Machine-learning estimates, not calculations

- MgO (Fm-3m), S migration by the interstitial mechanism, rock-salt, charge -2: ML-DFT-r2SCAN migration barrier 1.89 eV
- alpha-quartz SiO2 (P3221), Ge on Si's site next to O on Si's site: surrogate DFT-HSE06 (remark: shallow levels aren't counted) transition level ε(+/0) measured from the VBM 1.99 eV
- argutite (germanium oxide), F–C complex (F_O–C_i): ML-predicted DFT-HSE06 pair binding energy (energy cost of separating the pair) for F_O^+ + C_i^4+ ⇌ (F_O-C_i)^5+ -1.42 eV
- diamond cubic Si (Fd-3m), Mo on Si's site next to Zn on Si's site: ML-DFT-HSE06 pair binding energy (energy cost of separating the pair) for Mo_Si^2+ + Zn_Si^- ⇌ (Mo_Si-Zn_Si)^+ 1.77 eV
- zinc-blende indium monophosphide (F-43m), Ga–F complex (Ga_P–F_i): ML-estimated DFT-HSE06 pair binding energy (energy cost of separating the pair) for Ga_P^2+ + F_i^+ ⇌ (Ga_P-F_i)^3+ 1.13 eV
- zinc-blende ZnSe (F-43m), Mo on Zn's site next to Nb on Zn's site: ML-predicted DFT-HSE06 (remark: shallow levels aren't counted) transition level ε(2+/+) measured down from the CBM 1.52 eV
- Cu2O (dicopper oxide) (Pn-3m), La–vacancy complex (La_Cu–V_O): ML-estimated DFT-HSE06 (remark: shallow levels aren't counted) transition level ε(2+/+) measured from the VBM 1.18 eV
- orthorhombic yttrium(III) fluoride, Sb diffusing interstitially, triply positive: surrogate DFT-r2SCAN migration barrier 1.66 eV
- SiC (P63mc), N migration by the interstitial mechanism, 4H, charge +1: ML-DFT-r2SCAN migration barrier 2.36 eV
- α-aluminium oxide (R-3c), Li–N complex (Li_Al–N_O): ML-predicted DFT-HSE06 pair binding energy (energy cost of separating the pair) for Li_Al^0 + N_O^3+ ⇌ (Li_Al-N_O)^3+ 3.85 eV
- 2H-WS2 (P63/mmc), Lu on W's site next to a vacancy of S: ML-predicted DFT-HSE06 pair binding energy (energy cost of separating the pair) for neutral defects 0.27 eV
- zinc-blende GaAs (F-43m), Mg on Ga's site next to interstitial N: ML-DFT-HSE06 pair binding energy (energy cost of separating the pair) for Mg_Ga^- + N_i^+ ⇌ (Mg_Ga-N_i)^0 0.79 eV